# Values estimated by a neural network for real and hypothetical materials (not calculations)

Cs4CPBr3(101) [Aem2] | ML-r²SCAN | surface energy: 0.13 J/m^2
PtBaSb(11-28) [P6_3/mmc] | ML-r²SCAN | surface energy: 0.68 J/m^2